Estimates for ideal, clean interfaces

estimated r²SCAN+rVV10 predicts that CdSnAs₂(100) (I-42d) on top of Gd₃BiO₃(100) (C2/m) has an interfacial work of separation of 0.78 J/m^2.
estimated r²SCAN+rVV10 gives Sc-terminated ScB₂(0001) with an Os(0001) overlayer (remark: this method has passed no lab check, and failed one on pairs that react) an interfacial work of separation of 4.68 J/m^2.
estimated r²SCAN+rVV10 gives Zr₅Al₃C(10-10) (P6₃/mcm) on top of GaP(100) (F-43m) (remark: this method failed a lab check: work of separation) an interfacial work of separation of 2.54 J/m^2.
estimated r²SCAN+rVV10 gives Fm-3m ThGe(100) on I4/mmm Sr3Ti2O7(001) (remark: this method failed a lab check: work of separation) an interfacial work of separation of 1 J/m^2.
estimated r²SCAN+rVV10 predicts that Fm-3m RbH(100) on F-43m NbFeSb(100) has an interfacial work of separation of 1.11 J/m^2.
estimated r²SCAN+rVV10 predicts that ScB₁₂(111) (Fm-3m) on top of ZrW₂(111) (Fd-3m) has an interfacial work of separation of 7.47 J/m^2.
estimated r²SCAN+rVV10 predicts that Nb₆C₅(021) (C2/m) on top of La₂BiO₂(103) (I4/mmm) has an interfacial work of separation of 2.03 J/m^2.
estimated r²SCAN+rVV10 gives Zr(10-10) (P6₃/mmc) on top of Ru₂Si(010) (Pnma) an interfacial work of separation of 4.57 J/m^2.
estimated r²SCAN+rVV10 predicts that Al(100) (Fm-3m) on top of Ir₂Si(001) (Pnma) has an interfacial work of separation of 3.95 J/m^2.
estimated r²SCAN+rVV10 gives Nb₂C(01−12) with a Pd(111) overlayer (remark: this method has passed no lab check, and failed one on pairs that react) an interfacial work of separation of 4.09 J/m^2.
estimated r²SCAN+rVV10 gives Mo₂N(001) (I4₁/amd) on top of Ac₂O₃(0001) (P-3m1) (remark: this method failed a lab check: work of separation) an interfacial work of separation of 1.34 J/m^2.
estimated r²SCAN+rVV10 gives OsB₂(210) with a Cd(0001) overlayer (remark: this method has passed no lab check, and failed one on pairs that react) an interfacial work of separation of 1.87 J/m^2.
estimated r²SCAN+rVV10 predicts that I4/mmm MoSi2(001) on R-3m RbHoS2(11-20) (remark: this method failed a lab check: work of separation) has an interfacial work of separation of 1.02 J/m^2.
estimated r²SCAN+rVV10 gives Se(10-10) (P3₁21) on top of AlN(10-10) (P6₃mc) an interfacial work of separation of 0.75 J/m^2.
estimated r²SCAN+rVV10 gives MgAu(111) (Pm-3m) on top of PdS₂(001) (Pbca) (remark: this method failed a lab check: work of separation) an interfacial work of separation of 0.93 J/m^2.
estimated r²SCAN+rVV10 predicts that TaTe₄(110) (P4/mcc) on top of Pt(100) (Fm-3m) has an interfacial work of separation of 2.08 J/m^2.
estimated r²SCAN+rVV10 predicts that I4/m Nb4N5(100) on Cmcm NbB(010) has an interfacial work of separation of 3.3 J/m^2.
estimated r²SCAN+rVV10 predicts that Zr-terminated CaZrO₃(010) with a Ca(001) overlayer (remark: this method failed a lab check: a work of adhesion's change between two substrates) has an interfacial work of separation of 1.22 J/m^2.
estimated r²SCAN+rVV10 predicts that Ru₂Si(010) (Pnma) on top of Pt(111) (Fm-3m) has an interfacial work of separation of 4.42 J/m^2.
estimated r²SCAN+rVV10 gives α-cristobalite-type SiO₂(001) with a Bi(0001) overlayer (remark: this method failed a lab check: a work of adhesion's change between two substrates) an interfacial work of separation of 0.6 J/m^2.
estimated r²SCAN+rVV10 predicts that TmIn₃(100) (Pm-3m) on top of Nb₅B₆(010) (Cmmm) has an interfacial work of separation of 3.92 J/m^2.
estimated r²SCAN+rVV10 gives YH₂(110) (Fm-3m) on top of InF₃(01-12) (R-3c) (remark: this method failed a lab check: work of separation) an interfacial work of separation of 3.26 J/m^2.
estimated r²SCAN+rVV10 predicts that Sr₂B₂O₅(001) (P2₁/c) on top of La₂Zr₂O₇(110) (Fd-3m) has an interfacial work of separation of 1.16 J/m^2.
estimated r²SCAN+rVV10 predicts that La(111) on TaN-ended Ta2N(10−11) (ε-Fe2N structure) (remark: this method has passed no lab check, and failed one on pairs that react) has an interfacial work of separation of 2.69 J/m^2.